Estimates, from a fitted model

# ML-estimated ΔH_f [eV/atom]; ML-estimated volume per atom [Å³]
KSi2BrO7 -1.86, 15.05
Sr₂TlCa₀.₅Cu₀.₅O₅.₂₄ -2.15, 14.57
MgRu3 0.05, 14.59
Ba2La2O2 -2.09, 32.1
ZrFe -0.19, 16.30
SrEr2ZnO5 -3.30, 13.03
Eu2C3Cl8O4 -1.71, 21.2
monoclinic FeBrO (P2₁/c) -1.25, 18.60
TiIn₂ -0.23, 20.5
Ti₂N₂O -2.05, 11.14
Y₂Mg₃ -0.14, 26.4
Rb₇Te₃Br₁₉ -1.20, 34.9
Mn₃Co -0.13, 12.28
ScI₃ -1.40, 38.3
Li₂IrF₆ -2.36, 10.91
GeLi₂O₅Zn₂ -2.08, 11.28
AlSn 0.01, 24.4
Pt₇In -0.18, 15.40
CuPS -0.29, 17.54